Surrogate-model predictions

ML-predicted r2SCAN+rVV10 predicts that CsCl-type NdCd(110) with an orthorhombic Ag3Sn(100) overlayer has a work of interfacial separation of 1.92 J m-2.
ML-predicted r2SCAN+rVV10 predicts that Fm-3m ZrC(100) on Cmcm CaTi2O4(021) has a work of interfacial separation of 2.52 J m-2.
ML-predicted r2SCAN+rVV10 gives Pm-3m Cu3Au(100) on C2/m As2Te3(201) (remark: this method failed a lab check: work of separation) a work of interfacial separation of 1.51 J m-2.
ML-predicted r2SCAN+rVV10 gives Pm-3m YPt3(111) on P63/mmc PdTe(0001) a work of interfacial separation of 2.35 J m-2.
ML-predicted r2SCAN+rVV10 predicts that rhombohedral Ti2O3(0001) with a hexagonal Tm(0001) overlayer has a work of interfacial separation of 2.95 J m-2.
ML-predicted r2SCAN+rVV10 gives Fd-3m LaRu2(100) on C2/m CoGe(001) a work of interfacial separation of 3.83 J m-2.
ML-predicted r2SCAN+rVV10 predicts that cubic GaP(110) with an α-SrTa2O6(100) overlayer has a work of interfacial separation of 1.05 J m-2.
ML-predicted r2SCAN+rVV10 gives cubic YPd3(111) with a bcc Na(110) overlayer a work of interfacial separation of 1.41 J m-2.
ML-predicted r2SCAN+rVV10 gives CsCl-type YbIn(110) with a hexagonal TaSi2(10-10) overlayer a work of interfacial separation of 2.49 J m-2.
ML-predicted r2SCAN+rVV10 predicts that cubic BaZrO3(100) with a cubic LaPd3(100) overlayer (remark: this method failed a lab check: work of separation) has a work of interfacial separation of 2.35 J m-2.
ML-predicted r2SCAN+rVV10 predicts that perovskite GdGaO3(001) with a cubic ScSe(100) overlayer (remark: this method failed a lab check: work of separation) has a work of interfacial separation of 1.63 J m-2.
ML-predicted r2SCAN+rVV10 gives tetragonal NbPd3(112) with a tetragonal Ta2Ni(110) overlayer a work of interfacial separation of 4.7 J m-2.
ML-predicted r2SCAN+rVV10 gives cubic Mg3NF3(100) with a kagome CoSn(10-10) overlayer (remark: this method failed a lab check: work of separation) a work of interfacial separation of 1.21 J m-2.
ML-predicted r2SCAN+rVV10 predicts that orthorhombic InGaN2(010) [wurtzite (10-10)] with a tetragonal Sn(100) overlayer (remark: this method failed a lab check: work of separation) has a work of interfacial separation of 1.75 J m-2.
ML-predicted r2SCAN+rVV10 predicts that cubic Lu2Ti2O7(110) with a cubic BaSnO3(110) overlayer has a work of interfacial separation of 1.53 J m-2.
ML-predicted r2SCAN+rVV10 predicts that P6422 TaSi2(10-10) on Pnma BaBr2(101) (remark: this method failed a lab check: work of separation) has a work of interfacial separation of 0.88 J m-2.